Values estimated by a neural network for real and hypothetical materials (not calculations).

* Li₂AsP (010) in P2₁/c, no. 14: ML-r²SCAN+rVV10 ionisation energy 3.8 eV
* Mn₆Al₂Ga₂AsP₉ in P4mm, no. 99: ML-r²SCAN+rVV10 estimated band gap 0.0 eV
* CoWO₃(SeO₄) in P-1, no. 2, 300 K: ML-r²SCAN+U κ_lat without phonon-isotope scattering 2.6 W/(m K)
* BaCa₃Hf₄Se₁₂ in P4/mmm, no. 123: ML-HSE06 E_f -1.8 eV per atom
* Sr₂RhZn in Amm2, no. 38: ML-PBEsol bulk modulus B 37 GPa
* Ge₃WN₄ in Pmc2₁, no. 26: ML-r²SCAN ħω_p 2.6 eV
* UCo₃Mg₃Sn₂ (001) in P4/nmm, no. 129: ML-RPBE hydrogen adsorption energy calculated with the RPBE functional 0.0 eV
* YInS2 in R-3m: ML-r²SCAN ion-clamped dielectric constant (r²SCAN) 7.4
* tungsten containing dissolved boron at 700 kelvin: ML-r²SCAN segregation free energy at grain boundaries (ΔF_seg) -3.4 eV
* Ba₃SiO₅ (110) deposited on Si₂N₂O (100): ML-r²SCAN+rVV10 with HSE06 band edges VBO (Ba₃SiO₅ relative to Si₂N₂O) 1.3 eV
* Sc₂Th₅S₈ in Immm, no. 71: ML-r²SCAN estimated band gap 0.0 eV
* glassy hafnium aluminum zirconium oxide (Al/(Hf+Al+Zr) = 0.23, Zr/(Hf+Al+Zr) = 0.13): ML-r²SCAN+rVV10 (remark: a learned potential made the glass) modulus of elasticity in tension 152 GPa
* glassy SiSrON (31.7 at.% Si, 5.2 at.% Sr, 52.4 at.% O and 10.7 at.% N): ML-r²SCAN (remark: a learned potential made the glass) formation energy -2.6 eV per atom
* glassy silicon aluminum magnesium oxide (Al/(Si+Al+Mg) = 0.21, Mg/(Si+Al+Mg) = 0.15): ML-r²SCAN (remark: a learned potential made the glass) formation energy -3.0 eV per atom
* CrMnF6·4H2O in P21/c: ML-r²SCAN+U+rVV10 and HSE06 low-frequency dielectric constant 5.2
* Cu, dilute solid solution of manganese: ML-r²SCAN solution energy relative to the elemental solute 0.2 eV
* Ag(111) on SiO2(111) (α-cristobalite structure): ML-r²SCAN+rVV10 with HSE06 band edges electron injection barrier 4.8 eV
* glassy silicon magnesium oxide (Si₀.₈₁Mg₀.₁₉O₁.₈₁): ML-r²SCAN with HSE06's shift (remark: a learned potential made the glass; this method failed a lab check) estimated Tauc optical gap 6.7 eV
* Be2PdS3 in P42/mmc, temperature: 300: ML-r²SCAN isotopically pure average lattice thermal conductivity at room temperature (r2SCAN, BTE) 50 W/(m K)
* TiIr on ZnO (10-10): ML-r²SCAN interfacial energy per unit area (γ_int) -1.8 J m⁻²
* amorphous Fe63Al22Lu15 oxide: ML-r²SCAN with HSE06's shift (remark: a learned potential made the glass; this method failed a lab check) estimated Tauc optical gap 4.0 eV
* AlAsP (P content 56.25%)/Al₀.₃₁₂₅Ga₀.₆₈₇₅As₀.₈₁₂₅P₀.₁₈₇₅, coherently strained to (001)-oriented GaAs: ML-HSE06 with spin–orbit coupling (remark: this method failed a lab check) CBO (Al₀.₃₁₂₅Ga₀.₆₈₇₅As₀.₈₁₂₅P₀.₁₈₇₅ relative to AlAs₀.₄₃₇₅P₀.₅₆₂₅) 0.5 eV
* film of SrMg (100) on Y₃TaO₇ (010): ML-r²SCAN+rVV10 with HSE06 band edges (remark: this method failed a lab check) electron injection barrier 0.4 eV
* Bi₂Te₂Se (0001)/Pb (100) interface: ML-r²SCAN+rVV10 (remark: this method failed a lab check) work of separation 0.5 J m⁻²
* Gd₄Si₂O₇S₃ in I4₁/amd, no. 141, antisite Si on the S sublattice: ML-DD-RSH-CAM (remark: further charges may be stable) E(1+/0) - E_VBM 2.8 eV
* Pr2Fe12P7 in P3, Pr and P on each other's sites, charge: 0: ML-r²SCAN formation energy of a close antisite pair 4.4 eV
* Sr₃Nb₆SiGeAu₂ in P4mm, no. 99: ML-r²SCAN estimated band gap 0.0 eV
* glassy phosphorus lanthanum aluminum yttrium oxide (La/(P+La+Al+Y) = 0.19, Al/(P+La+Al+Y) = 0.18, Y/(P+La+Al+Y) = 0.09): ML-r²SCAN (remark: a learned potential made the glass) static dielectric constant 9
* KMgHF2 in P4/mmm: ML-r²SCAN and r²SCAN+rVV10 ion-clamped dielectric constant 2.3
* CuMg2(NbO4)2 in P-1: ML-r²SCAN and HSE06 ion-clamped dielectric constant 4.1
* HfTi₅In₆ in Immm, no. 71: ML-r²SCAN E_f -0.3 eV per atom
* GdB₆ on Ge (111): ML-r²SCAN interfacial energy per unit area (γ_int) 0.9 J m⁻²